Estimates for ideal, clean interfaces

LaPb3 (110)/InNbO4 (010) interface by estimated r2SCAN+rVV10 (remark: this method failed a lab check: work of separation) → work of separation 1.4 J/m²
P-31m Ta2N(10-10) on Pm-3m LuMg(110) by estimated r2SCAN+rVV10 → work of separation 3.4 J/m²
Pd (111)/rock salt-structured KCl (110) interface by estimated r2SCAN+rVV10 (remark: this method failed a lab check: a work of adhesion's change between two substrates) → work of separation 0.6 J/m²
I4/mmm ZrH2(101) on P42/mnm TaO2(100) by estimated r2SCAN+rVV10 → work of separation 1.7 J/m²